Surrogate-model predictions

Im-3m K(111) on Fm-3m Mg2Ge(111) | ML-r²SCAN+rVV10 (remark: this method failed a lab check: work of separation) | work of separation 0.46 J/m^2
Pm-3m RuAl(111) on Pm-3m LuPd(111) | ML-r²SCAN+rVV10 | work of separation 4.13 J/m^2
Hf2Te (100)/TiTe2 (0001) | ML-r²SCAN+rVV10 | work of separation 1.01 J/m^2
CaI2 (0001)/Li2Te (111) | ML-r²SCAN+rVV10 | work of separation 0.22 J/m^2
Ag (111)/NdAlO3 (10-14) | ML-r²SCAN+rVV10 (remark: this method failed a lab check: work of separation) | work of separation 0.81 J/m^2
YAg (100)/YScO3 (100) | ML-r²SCAN+rVV10 (remark: this method failed a lab check: work of separation) | work of separation 1.84 J/m^2
P63/mmc Hf(10-10) on I4/mcm TiSb2(110) | ML-r²SCAN+rVV10 | work of separation 3.14 J/m^2
MnP-type PdSi (011)–Cu (111) interface | ML-r²SCAN+rVV10 (remark: this method has passed no lab check, and failed one on pairs that react) | work of separation 2.84 J/m^2
AlPO4 (0001)/MgCl2 (0001) | ML-r²SCAN+rVV10 | work of separation 0.18 J/m^2
PdCoO2 (01-15)/TaB (111) | ML-r²SCAN+rVV10 | work of separation 4.06 J/m^2
scheelite-type HfGeO4 (112)–Y (0001) interface | ML-r²SCAN+rVV10 (remark: this method failed a lab check: a work of adhesion's change between two substrates) | work of separation 3.31 J/m^2
PtSi (011)/Tm (10-10) | ML-r²SCAN+rVV10 | work of separation 4.04 J/m^2